Task: estimate the ML-DFT-r2SCAN result for HfZrZn2Mo2 [I4/mmm, #139].
Answer: vl 4.97 km/s

Q: What does ML-DFT-r2SCAN give for Sr23Pt4Rh6 [C2/m, #12]?
A: The vl is 2.94 km/s.

Task: estimate the ML-DFT-r2SCAN result for NiInCr4Se8 [Amm2, #38].
Answer: vl 4.42 km/s

Task: estimate the ML-DFT-r2SCAN result for AlGe6Pt [P4/mmm, #123].
Answer: vl 4.54 km/s

Task: estimate the ML-r2SCAN+U result for AgRhOF4 [P4/mbm, #127].
Answer: vl 3.72 km/s

Q: What does ML-DFT-r2SCAN give for Gd6Re2Si6Ni [Pm, #6]?
A: The vl is 4.71 km/s.

Q: What does ML-DFT-r2SCAN give for KSn(SeO4)F [P-1, #2]?
A: The vl is 3.55 km/s.

Q: What does ML-DFT-r2SCAN give for BaNi2AsN [Pm]?
A: The vl is 4.31 km/s.

Q: What does ML-DFT-r2SCAN give for PtInSi [P4/nmm, #129]?
A: The vl is 4.15 km/s.

Q: What does ML-r2SCAN+U give for NiV2(PO4)3 [P-1]?
A: The vl is 8.10 km/s.

Q: What does ML-DFT-r2SCAN give for Mg10Zr15Al4In6 [P4/mmm, #123]?
A: The vl is 5.13 km/s.

Q: What does ML-r2SCAN+U give for TmVO3 [Pnma, #62]?
A: The vl is 6.44 km/s.

Q: What does ML-DFT-r2SCAN give for Hf2TiC3 [P-3m1, #164]?
A: The vl is 7.01 km/s.

Task: estimate the ML-DFT-r2SCAN result for Y2Sr3Cu [R-3m, #166].
Answer: vl 3.23 km/s

Q: What does ML-DFT-r2SCAN give for TiFe3Ni6Bi2F12 [I41md, #109]?
A: The vl is 4.45 km/s.

Task: estimate the ML-DFT-r2SCAN result for ScHf2Cu3 [P4/mmm, #123].
Answer: vl 4.35 km/s

Task: estimate the ML-r2SCAN+rVV10 result for MnPd2O6 [P-31m, #162].
Answer: vl 4.91 km/s

Q: What does ML-DFT-r2SCAN give for Ca9Al4Co2Sn6 [P2/m]?
A: The vl is 4.69 km/s.

Q: What does ML-DFT-r2SCAN give for LaGa4Fe2Ru4 [I-4]?
A: The vl is 4.99 km/s.

Task: estimate the ML-DFT-r2SCAN result for NaMg(SeO4)F [C2/c, #15].
Answer: vl 5.63 km/s

Q: What does ML-DFT-r2SCAN give for ZrNi4Ge [P6/mmm, #191]?
A: The vl is 5.86 km/s.

Task: estimate the ML-DFT-r2SCAN result for Sb2W3Mo2 [R-3m, #166].
Answer: vl 3.94 km/s

Task: estimate the ML-DFT-r2SCAN result for Hf2RhAu3 [P4mm, #99].
Answer: vl 3.88 km/s

Task: estimate the ML-DFT-r2SCAN result for Sc2TiSe4 [C2/m, #12].
Answer: vl 4.86 km/s